Crystal  Space group  Method  Electron band mass [m_0]
TlCaVCl₆  P321  ML-r2SCAN+U+rVV10  10